Estimated by a model fitted to DFT

estimated HSE06 run on 2H-WSe2, Zn-on-W substitution directly beside N on the Se sublattice finished: energy lowering upon pairing, N_Se(-1) + Zn_W(-2) → N_Se–Zn_W(-3) = -0.74 eV
ML-HSE06 run on β-Si3N4, Sn at a Si site paired with a V_Si vacancy finished: binding energy (positive if they attract) (Sn_Si(0) + v_Si(-1) → Sn_Si–v_Si(-1)) = 0.82 eV
surrogate HSE06 run on wurtzite AlN, Hf on the Al sublattice in the first coordination shell of a single Ta atom replacing Al finished: pair binding energy for a Fermi level at mid-gap = -1 eV
ML-estimated HSE06 run on SiGe, ordered as zinc blende (the real alloy is random), O on Si's site next to S on Si's site finished: binding energy for E_F pinned at the conduction band's bottom = 1.07 eV
ML-HSE06 run on monoclinic ZrO2 in P21/c, nearest-neighbour pair of Sn substituting for Zr and the In_Zr substitutional defect finished: reaction energy gain for In_Zr(+1) + Sn_Zr(0) → In_Zr–Sn_Zr(+1) = 0.19 eV
ML-estimated HSE06 run on cubic BAs, single Co interstitial immediately neighbouring Zn at a site normally held by B finished: Fermi-level-dependent binding energy at mid-gap = 0.77 eV
ML-HSE06 run on Si-I, O occupying one Si site next to an interstitial Na atom finished: binding energy evaluated at the conduction band's bottom = 1.44 eV
surrogate HSE06 run on HfO2 in Pca21, C_Hf-Si_Hf complex finished: binding energy (positive if they attract) (C_Hf(-2) + Si_Hf(0) → C_Hf–Si_Hf(-2)) = 1.2 eV
ML-HSE06 run on MgO in Fm-3m, Ag on Mg's site next to interstitial Mg finished: fixed-charge binding energy for Ag_Mg(0) + Mg_i(+2) → Ag_Mg–Mg_i(+2) = 0.36 eV
ML-predicted HSE06 run on cubic BN, nearest-neighbor pair of a magnesium atom occupying a boron site and carbon on the boron site finished: energy lowering upon pairing, C_B(+1) + Mg_B(0) → C_B–Mg_B(+1) = 0.67 eV
ML-estimated HSE06 run on corundum (Al2O3), nearest-neighbour pair of a single C atom replacing Al and interstitial F finished: binding energy of the complex formed via C_Al(+1) + F_i(-1) → C_Al–F_i(0) = 1.89 eV
surrogate HSE06 run on wurtzite GaN, first-neighbour pair formed by an interstitial Cl atom and F at a site normally held by N finished: binding energy associated with F_N(+2) + Cl_i(-1) → F_N–Cl_i(+1) = 2.69 eV